Crystal & Symmetry & Case & Functional & Remark & Transition level above valence band (0/-1) [eV] \\
\hline
SrGa2Si2O8 & #15 & Sc incorporated on the Ga sublattice (Sc_{Ga}) & ML-DFT-HSE06 & further charges may be stable & 5.86 \\
Au2(SeO3)2(SeO4) & Cmc21 & Sr on Au's site & ML-DFT-HSE06 & further charges may be stable & 1.11 \\
AgInSnTe4 & #82 & antisite In on the Sn sublattice (In_{Sn}) & ML-DFT-HSE06 & further charges may be stable & 0.02 \\
CuMg2GaSe4 & I-42m & Li on Mg's site & ML-DFT-HSE06 & further charges may be stable & 0.32 \\
GeSi2Te6 & #15 & Te interstitial (Te_{i}) & ML-DFT-HSE06 & further charges may be stable & 0.93 \\
HgBrCl & Pnnm & Br on Cl's site & ML-r²SCAN+rVV10 with HSE06 band edges & further charges may be stable & 2.98 \\
SnS & #62 & Li incorporated on the Sn sublattice (Li_{Sn}) & ML-r²SCAN+rVV10 with HSE06 band edges & further charges may be stable & 0.00 \\
CdSiAsP & Cc & C on As's site & ML-DD-RSH-CAM & further charges may be stable & 0.00 \\
InAlP2 & #122 & Mg incorporated on the In sublattice (Mg_{In}) & ML-r²SCAN with HSE06 band edges & further charges may be stable & 0.06 \\
MgHg2Se3 & Imm2 & Li on Mg's site & ML-DD-RSH-CAM & further charges may be stable & 0.05 \\
Sr3GaSb3 & #64 & antisite Ga on the Sb sublattice (Ga_{Sb}) & ML-r²SCAN+rVV10 with HSE06 band edges & further charges may be stable & 0.42 \\
TlSbSeS & #11 & F incorporated on the S sublattice (F_{S}) & ML-DFT-HSE06 & further charges may be stable & 0.70 \\
La2YAgS5 & #36 & missing Ag atom (v_{Ag}) & ML-DFT-HSE06 & further charges may be stable & 0.10 \\
ScSbTe3 & #62 & Pd incorporated on the Sc sublattice (Pd_{Sc}) & ML-DD-RSH-CAM & further charges may be stable & 0.31 \\
BaMg2P2 & #164 & K incorporated on the Ba sublattice (K_{Ba}) & ML-r²SCAN+rVV10 with HSE06 band edges & further charges may be stable & 0.05 \\
ReI2 & P21/m & O on I's site & ML-r²SCAN+rVV10 with HSE06 band edges & further charges may be stable & 0.88 \\
Ag2CdSnSe2S2 & #5 & C incorporated on the S sublattice (C_{S}) & ML-r²SCAN with HSE06 band edges & further charges may be stable & 0.78 \\
KNa2NpO4 & #69 & H interstitial (H_{i}) & ML-r²SCAN with HSE06 band edges & further charges may be stable & 3.06 \\
Ba2CaAl2As4 & #12 & Mg incorporated on the Al sublattice (Mg_{Al}) & ML-r²SCAN+rVV10 with HSE06 band edges & further charges may be stable & 0.02 \\
BeSiAsP & #3 & missing P atom (v_{P}) & ML-DD-RSH-CAM & further charges may be stable & 1.43 \\
Ba5Sb4 & #64 & C incorporated on the Sb sublattice (C_{Sb}) & ML-DFT-HSE06 & further charges may be stable & 0.46 \\
LaBi3Te6 & #11 & antisite Bi on the Te sublattice (Bi_{Te}) & ML-r²SCAN+rVV10 with HSE06 band edges & further charges may be stable & 0.02 \\
Mg2Al2O5 & #46 & O interstitial (O_{i}) & ML-r²SCAN with HSE06 band edges & further charges may be stable & 1.73 \\